{"formula": "hexagonal ordered In₀.₆Ga₀.₄BO₃", "sg": "P6₃/mmc", "xc": "ML-HSE06", "high-frequency dielectric constant": 3.13}
{"formula": "tetragonal ScHfPd₆", "sg": "P4/mmm", "xc": "ML-r2SCAN", "ħω_p [eV]": 3.97}
{"formula": "F-43m AlP(111)B on I-42d AgGaTe2(101)", "xc": "ML-r2SCAN+rVV10", "remark": "this method failed a lab check", "work of separation [J/m^2]": 1.02}
{"formula": "rhombohedral SrZrBi₄O₉", "sg": "R-3", "case": "evaluated at temperature T = 300 K", "xc": "ML-r2SCAN+U", "isotopically pure lattice thermal conductivity [W/m·K]": 1.53}
{"formula": "monoclinic TlTiO₂F₂", "sg": "P2₁/m", "xc": "ML-r2SCAN", "hole eff. mass [mₑ]": 2.82}
{"formula": "amorphous SiO2/HfO2 with an oxide layer of 50% Eu and 50% La, at 10.9×10¹⁴ cations/cm²", "xc": "ML-r2SCAN", "remark": "a learned potential made the glass; this method failed a lab check; the HfO2 is largely crystalline", "ΔVt [V]": -0.547}
{"formula": "triclinic Yb(SO₄)F", "sg": "P-1", "xc": "ML-r2SCAN", "static relative permittivity": 8.7}
{"formula": "orthorhombic CdBe₂Te₃(100)", "sg": "Imm2", "xc": "ML-r2SCAN+rVV10", "specific surface energy [J/m^2]": 0.46}
{"formula": "orthorhombic TaVO₅(100)/tetragonal Cu₂HgGeS₄(110) interface", "xc": "ML-r2SCAN+rVV10 with HSE06 band edges", "E_v(TaVO₅) - E_v(Cu₂HgGeS₄) [eV]": -2.87}
{"formula": "InAs₁₋ₓPₓ (x = 0.9375)/InAs₁₋ₓPₓ (x = 0.0625) heterojunction on InSb(001)", "xc": "ML-HSE06+SOC", "remark": "this method failed a lab check", "E_v(InAs₀.₀₆₂₅P₀.₉₃₇₅) - E_v(InAs₀.₉₃₇₅P₀.₀₆₂₅) [eV]": -0.14}
{"formula": "hexagonal LaZn₂(0001)", "sg": "P6₃/mmc", "xc": "ML-r2SCAN", "electron work function [eV]": 2.58}
{"formula": "trigonal ordered Na₃Mg₀.₇₅Cd₀.₂₅Se₃S(11-20)", "sg": "P3m1", "xc": "ML-r2SCAN+rVV10", "specific surface energy [J/m^2]": 0.48}